Surrogate-model predictions (not first-principles results)

1. AlO₆ScSm₂ (P2₁/c, monoclinic): ML-r2SCAN shifted to the HSE06 gap refractive index at 589 nm 2.02
2. YCu₅/ZnO(101̄0) stack: ML-r2SCAN with HSE06 band edges (remark: this method failed a lab check) hole barrier 2.77 eV
3. Ga₃PO₇(112̄0)/InPO₄(010) stack: ML-r2SCAN+rVV10 with HSE06 band edges conduction offset (film less substrate) 0.84 eV
4. GaN/In0.375Ga0.625N on GaN(10−10): ML-HSE06+SOC estimated first layer's gap 3.27 eV